Surrogate-model predictions

monoclinic HfO2, Fe interstitial migration, 1+ charge state
functional: estimated r2SCAN
migration barrier: 2.91 eV